Crystal  Symmetry  Functional  Formation energy [eV/atom]
Pt2Ag7Sc3Tm8  Fmmm, no. 69  ML-DFT (r2SCAN)  -0.5